Properties predicted by machine learning for known or invented materials (not simulated directly)

Within ML-r²SCAN+rVV10, Cu<sub>3</sub>Au(111)/1L MoSSe (S side down) is found to have an ideal work of separation (unrelaxed) of 0.85 J m-2.

amorphous Ga<sub>51</sub>H<sub>27</sub>Ti<sub>22</sub> (density 1.862 g/cm³) was studied in ML-r²SCAN+rVV10 (remark: a learned potential made the glass), where its Young's modulus equals 89 GPa.

Mg<sub>2</sub>BiSe<sub>3</sub>F (P2<sub>1</sub>/c, #14) was studied in ML-r²SCAN, averaged at 300 K, over all directions, where its mean hole effective mass m<sub>h</sub>* equals 0.57 mₑ.

the tantalum niobium nickel boride Ta<sub>9</sub>Nb<sub>2</sub>Ni<sub>5</sub>B<sub>3</sub> (Pmmm, #47) was studied in ML-r²SCAN, from the Fermi surface, where its mean plasma energy ħω_p equals 2.32 eV.

Within ML-r²SCAN+D3, amorphous Se<sub>66</sub>As<sub>31</sub>Sb<sub>3</sub> (remark: a learned potential made the glass) is found to have an E<sub>form</sub> of -0.02 eV/atom.

Within ML-r²SCAN+U, FeZrPO6 (P42nm) is found to have a hole effective mass m<sub>p</sub>* of 2.22 mₑ.

Within ML-r²SCAN with HSE06's shift, amorphous S15W25Se45Te15 (remark: a learned potential made the glass; this method failed a lab check) is found to have an estimated optical gap E<sub>opt</sub> from Tauc extrapolation of 1.51 eV.

Within ML-r²SCAN+rVV10 with HSE06 band edges, Sb<sub>Te</sub> in barium cadmium telluride BaCdTe<sub>2</sub> (I-42d, #122) (at the defect's most favorable μ limit) (remark: further charges may be stable) is found to have an E<sub>form</sub> (E<sub>F</sub> at midgap) of 0.89 eV.

Within ML-r²SCAN, the zirconium titanium oxide Zr<sub>6</sub>Ti<sub>12</sub>O (R-3m, #166) is found to have a ΔH<sub>f</sub> of -0.25 eV/atom.

Within ML-r²SCAN+U, Li6Zr2Cu4W9O38 (Pmm2) is found to have a static dielectric constant κ of 20.7.

a Hg<sub>0.25</sub>Cd<sub>0.5625</sub>Mg<sub>0.1875</sub>S/AlP heterostructure, pseudomorphic on Zn<sub>0.5625</sub>Mg<sub>0.4375</sub>Te(110) was studied in ML-HSE06+SOC (remark: this method failed a lab check), where its valence band lineup (Hg<sub>0.25</sub>Cd<sub>0.5625</sub>Mg<sub>0.1875</sub>S measured from AlP) equals -0.73 eV.

Zr<sub>6</sub>Ti<sub>4</sub>RbAs<sub>8</sub>Te<sub>4</sub> (P4/mmm, #123) was studied in ML-r²SCAN, where its estimated bandgap equals 0.00 eV.

the (2-11) GaCuGeSiAsP<sub>3</sub> surface (P1, #1) was studied in ML-r²SCAN, where its surface formation energy equals 0.93 J m-2.

The (111) surface of LuPtSi (Pnma) was studied in ML-r²SCAN, where its surface formation energy equals 1.63 J m-2.

Within ML-r²SCAN+rVV10, amorphous Zr36La28Y21Hf15 oxide (remark: a learned potential made the glass) is found to have a volumetric mass density of 6.23 g cm⁻³.

a TaPt<sub>3</sub>/SiGe(001) Schottky junction was studied in ML-r²SCAN with HSE06 band edges (remark: this method failed a lab check), where its electron injection barrier equals 0.75 eV.

A neutral Cu vacancy in Li3Tl3Cu2Al2S10 (C2) (Cu-rich) was studied in ML-r²SCAN, where its formation energy equals 1.27 eV.

Within ML-r²SCAN+U, the radium nickel fluoride Ra<sub>2</sub>Ni<sub>7</sub>F<sub>18</sub> (P-1, #2) (remark: without LO-TO splitting) is found to have a maximum zone-center phonon frequency (no LO-TO splitting) of 521 cm-1.

Within ML-r²SCAN, Br in Cu at 550 K is found to have a ΔG<sub>seg</sub> (bulk → GB) of -1.14 eV.

Within ML-r²SCAN, Mg<sub>9</sub>Ca<sub>4</sub>NaB<sub>3</sub>N<sub>12</sub> (P1, #1) is found to have an ion-clamped dielectric constant of 4.36.

Within ML-r²SCAN with HSE06 band edges, V<sub>Ba</sub> in intermetallic KBaBi (Pnma, #62) (at the defect's most favorable μ limit) (remark: further charges may be stable) is found to have an E<sub>form</sub> (E<sub>F</sub> at midgap) of 1.46 eV.

the barium manganese niobium oxide Ba<sub>24</sub>Mn<sub>7</sub>NbO<sub>40</sub> (I-4m2, #119) was studied in ML-r²SCAN+U, where its ΔH<sub>f</sub> equals -2.73 eV/atom.

Within an ML model of a learned potential, amorphous Te<sub>42</sub>As<sub>40</sub>Se<sub>18</sub> is found to have a volumetric mass density of 5.06 g cm⁻³.

Within ML-r²SCAN+rVV10 with HSE06 band edges, the Rb<sub>2</sub>HgO<sub>2</sub>(110) [I4/mmm]/MgSiN<sub>2</sub>(120) [Pna2<sub>1</sub>] heterointerface, fit 2 is found to have a valence band lineup (Rb<sub>2</sub>HgO<sub>2</sub> measured from MgSiN<sub>2</sub>) of -0.90 eV.

the zinc bismuth arsenide ZnBiAs (P3m1, #156) was studied in ML-r²SCAN+rVV10, where its ΔH<sub>f</sub> equals 0.04 eV/atom.

The (331) surface of Rb2KCrF6 (Fm-3m) (from the bulk band edges) was studied in ML-HSE, where its ionization energy equals 6.40 eV.

amorphous Te76Si24 oxide was studied in ML-r²SCAN (remark: a learned potential made the glass), where its dielectric constant κ (static) equals 16.4.

Within ML-r²SCAN with HSE06 band edges, a ScRh/Si(111) Schottky junction, with N segregation (remark: this method failed a lab check) is found to have an electron injection barrier of 0.37 eV.

Within ML-r²SCAN, the (013) C<sub>6</sub>H<sub>6</sub>CuN<sub>5</sub> surface (Pmmn, #59) is found to have an ionization energy of 5.01 eV.

Within ML-r²SCAN, the (01-15) surface of CdSn2As2 (R-3m) is found to have a work function Φ of 4.33 eV.

Within ML-r²SCAN, intermetallic RhRuTa<sub>2</sub> (Fm-3m, #225) is found to have an estimated bandgap of 0.00 eV.

Within ML-r²SCAN, intermetallic TaNb<sub>6</sub>Pb (Pm-3, #200) is found to have an ω<sub>p</sub> of 2.74 eV.